Machine-learning estimates, not calculations

cubic ZrB₁₂(100)/orthorhombic K₂Se₃(010) junction; surrogate r2SCAN+rVV10 (remark: this method failed a lab check: work of separation); work of separation 2.1 J/m²
tetragonal ZrH₂(101)/hexagonal ZnO(112̄0) junction; surrogate r2SCAN+rVV10 (remark: this method failed a lab check: work of separation); work of separation 1.7 J/m²
Fd-3m YPt2(111) on P6/mmm TaB2(0001); surrogate r2SCAN+rVV10; work of separation 4.8 J/m²
cubic NiSi₂(110)/orthorhombic P(010) junction; surrogate r2SCAN+rVV10 (remark: this method failed a lab check: work of separation); work of separation 0.4 J/m²
orthorhombic PtGe₂(010)/cubic ScAs(100) junction; surrogate r2SCAN+rVV10; work of separation 1.1 J/m²
I4/mcm Hf2Ge(112) on Pm-3m YbHg(111); surrogate r2SCAN+rVV10; work of separation 2.6 J/m²
cubic Co₂MnGa(110)/cubic NaBr(110) junction; surrogate r2SCAN+rVV10 (remark: this method failed a lab check: work of separation); work of separation 0.7 J/m²
P6/mmm VB2(10-12) on I4/mmm BaO2(110); surrogate r2SCAN+rVV10 (remark: this method failed a lab check: work of separation); work of separation 3.5 J/m²
trigonal Hf₂N₂S(0001)/tetragonal GeO₂(100) junction; surrogate r2SCAN+rVV10; work of separation 0.5 J/m²
orthorhombic TiB(001)/trigonal Ag₂F(011̄1) junction; surrogate r2SCAN+rVV10; work of separation 3.9 J/m²
Fm-3m RbCl(100) on F-43m ScNiSb(110); surrogate r2SCAN+rVV10; work of separation 0.5 J/m²
W(100) [Pm3̄n]/orthorhombic GdAlO₃(100) junction; surrogate r2SCAN+rVV10 (remark: this method failed a lab check: work of separation); work of separation 2.3 J/m²
hexagonal Ho(101̄0)/tetragonal Cr₅B₃(001) junction; surrogate r2SCAN+rVV10; work of separation 4.3 J/m²
orthorhombic AuSn₄(010)/rhombohedral TlErS₂(0001) junction; surrogate r2SCAN+rVV10 (remark: this method failed a lab check: work of separation); work of separation 0.3 J/m²
Pa-3 CuS2(100) on C2/c Li3TaO4(001); surrogate r2SCAN+rVV10 (remark: this method failed a lab check: work of separation); work of separation 0.6 J/m²
P213 RuSi(100) on P2/c ZnWO4(010); surrogate r2SCAN+rVV10; work of separation 1.2 J/m²